β-Al0.25In0.25Ga1.5O3/β-AlInxGa1−xO3 (x = 0.25) heterojunction, (−201) orientation, at the in-plane lattice constant of β-Al0.25Ga1.75O3 by an ML model of a dielectric-dependent hybrid + SOC (remark: this method failed a lab check) => band offset VBM(β-Al0.25In0.25Ga1.5O3) − VBM(β-AlIn0.25Ga0.75O3) 0.18 eV
β-Al0.75Ga1.25O3/β-Al1.5Ga0.5O3 on β-Al0.5Ga1.5O3(001) by an ML model of a dielectric-dependent hybrid + SOC (remark: this method failed a lab check) => band offset VBM(β-Al0.75Ga1.25O3) − VBM(β-Al1.5Ga0.5O3) 0.23 eV
β-Al1.5Ga0.5O3/β-AlGaO3 on β-Al0.25In0.25Ga1.5O3(001) by an ML model of a dielectric-dependent hybrid + SOC (remark: this method failed a lab check) => band offset VBM(β-Al1.5Ga0.5O3) − VBM(β-AlGaO3) -0.16 eV
β-Al1.5In0.25Ga0.25O3/β-AlGaO3 heterojunction, (−201) orientation, at the in-plane lattice constant of β-Al0.75In0.25GaO3 by an ML model of a dielectric-dependent hybrid + SOC (remark: this method failed a lab check) => band offset VBM(β-Al1.5In0.25Ga0.25O3) − VBM(β-AlGaO3) 0.01 eV
β-Ga2O3/β-(AlxGa1−x)2O3 (x = 0.75) heterojunction, (010) orientation, at the in-plane lattice constant of β-Al1.5Ga0.5O3 by an ML model of a dielectric-dependent hybrid + SOC (remark: this method failed a lab check) => band offset VBM(β-Ga2O3) − VBM(β-Al1.5Ga0.5O3) 0.16 eV
NaSbO3/CaSnxGe1−xO3 (x = 0.5) heterojunction, (001) orientation, at the in-plane lattice constant of Ba0.5Sr0.5TiO3 by an ML model of a dielectric-dependent hybrid + SOC (remark: this method failed a lab check) => band offset VBM(NaSbO3) − VBM(CaSn0.5Ge0.5O3) -0.20 eV
β-AlxIn1−xGaO3 (x = 0.75)/β-Al1.5In0.25Ga0.25O3 heterojunction, (001) orientation, at the in-plane lattice constant of β-Ga2O3 by an ML model of a dielectric-dependent hybrid + SOC (remark: this method failed a lab check) => band offset VBM(β-Al0.75In0.25GaO3) − VBM(β-Al1.5In0.25Ga0.25O3) 0.27 eV
β-In2O3/β-Al1.25In0.25Ga0.5O3 heterojunction, (−201) orientation, at the in-plane lattice constant of β-Ga2O3 by an ML model of a dielectric-dependent hybrid + SOC (remark: this method failed a lab check) => band offset VBM(β-In2O3) − VBM(β-Al1.25In0.25Ga0.5O3) 0.82 eV
β-(InxGa1−x)2O3 (x = 0.125)/β-Al0.25In0.5Ga1.25O3 heterojunction, (−201) orientation, at the in-plane lattice constant of β-Al1.25In0.5Ga0.25O3 by an ML model of a dielectric-dependent hybrid + SOC (remark: this method failed a lab check) => band offset VBM(β-In0.25Ga1.75O3) − VBM(β-Al0.25In0.5Ga1.25O3) -0.24 eV
β-Al1.25In0.5Ga0.25O3/β-Al0.5In0.25Ga1.25O3 heterojunction, (010) orientation, at the in-plane lattice constant of β-Ga2O3 by an ML model of a dielectric-dependent hybrid + SOC (remark: this method failed a lab check) => band offset VBM(β-Al1.25In0.5Ga0.25O3) − VBM(β-Al0.5In0.25Ga1.25O3) -0.24 eV
LaAlxLu1−xO3 (x = 0.5)/LaxBi1−xScO3 (x = 0.5) heterojunction, (001) orientation, at the in-plane lattice constant of BaHf0.5Ge0.5O3 by an ML model of a dielectric-dependent hybrid + SOC (remark: this method failed a lab check) => band offset VBM(LaAl0.5Lu0.5O3) − VBM(La0.5Bi0.5ScO3) -0.47 eV
PbTiO3/PbSnO3 on NdGaO3(001) by an ML model of a dielectric-dependent hybrid + SOC (remark: this method failed a lab check) => band offset VBM(PbTiO3) − VBM(PbSnO3) 0.62 eV
SrSnxTi1−xO3 (x = 0.25)/BiGaO3 heterojunction, (001) orientation, at the in-plane lattice constant of SrTiO3 by an ML model of a dielectric-dependent hybrid + SOC (remark: this method failed a lab check) => band offset VBM(SrSn0.25Ti0.75O3) − VBM(BiGaO3) -1.01 eV
PbZr0.25Sn0.75O3/SrZr0.25Sn0.75O3 on Sr0.5Pb0.5Hf0.75Ge0.25O3(001) by an ML model of a dielectric-dependent hybrid + SOC (remark: this method failed a lab check) => band offset VBM(PbZr0.25Sn0.75O3) − VBM(SrZr0.25Sn0.75O3) 1.17 eV
β-Ga2O3/β-(ScxGa1−x)2O3 (x = 0.75) heterojunction, (001) orientation, at the in-plane lattice constant of β-Al0.25Ga1.75O3 by an ML model of a dielectric-dependent hybrid + SOC (remark: this method failed a lab check) => band offset VBM(β-Ga2O3) − VBM(β-Sc1.5Ga0.5O3) 0.05 eV
β-In0.25Ga1.75O3/β-Al1.25In0.25Ga0.5O3 on β-AlGaO3(010) by an ML model of a dielectric-dependent hybrid + SOC (remark: this method failed a lab check) => band offset VBM(β-In0.25Ga1.75O3) − VBM(β-Al1.25In0.25Ga0.5O3) 0.15 eV
β-Al0.75In0.25GaO3/β-Al1.5In0.25Ga0.25O3 on β-AlIn0.25Ga0.75O3(−201) by an ML model of a dielectric-dependent hybrid + SOC (remark: this method failed a lab check) => band offset VBM(β-Al0.75In0.25GaO3) − VBM(β-Al1.5In0.25Ga0.25O3) 0.24 eV
SrZr0.25Ti0.75O3/CaSnO3 on PrScO3(001) by an ML model of a dielectric-dependent hybrid + SOC (remark: this method failed a lab check) => band offset VBM(SrZr0.25Ti0.75O3) − VBM(CaSnO3) 0.85 eV
CaTiO3/SrTiO3 on PbSnO3(001) by an ML model of a dielectric-dependent hybrid + SOC (remark: this method failed a lab check) => band offset VBM(CaTiO3) − VBM(SrTiO3) -0.15 eV
Ba0.5Pb0.5SnO3/SrTiO3 on SrTiO3(001) by an ML model of a dielectric-dependent hybrid + SOC (remark: this method failed a lab check) => band offset VBM(Ba0.5Pb0.5SnO3) − VBM(SrTiO3) -0.03 eV
KTaxNb1−xO3 (x = 0.25)/LaInO3 heterojunction, (001) orientation, at the in-plane lattice constant of Ca0.5Pb0.5HfO3 by an ML model of a dielectric-dependent hybrid + SOC (remark: this method failed a lab check) => band offset VBM(KTa0.25Nb0.75O3) − VBM(LaInO3) 0.05 eV
BaxSr1−xHfO3 (x = 0.5)/PbZrxTi1−xO3 (x = 0.5) heterojunction, (001) orientation, at the in-plane lattice constant of BaSnO3 by an ML model of a dielectric-dependent hybrid + SOC (remark: this method failed a lab check) => band offset VBM(Ba0.5Sr0.5HfO3) − VBM(PbZr0.5Ti0.5O3) -1.25 eV
PbSnO3/La0.5Y0.5Al0.25Sc0.75O3 heterojunction, (001) orientation, at the in-plane lattice constant of NdScO3 by an ML model of a dielectric-dependent hybrid + SOC (remark: this method failed a lab check) => band offset VBM(PbSnO3) − VBM(La0.5Y0.5Al0.25Sc0.75O3) 0.58 eV
β-AlxIn1−xGaO3 (x = 0.5)/β-Al0.25In0.25Ga1.5O3 heterojunction, (001) orientation, at the in-plane lattice constant of β-In0.25Ga1.75O3 by an ML model of a dielectric-dependent hybrid + SOC (remark: this method failed a lab check) => band offset VBM(β-Al0.5In0.5GaO3) − VBM(β-Al0.25In0.25Ga1.5O3) 0.15 eV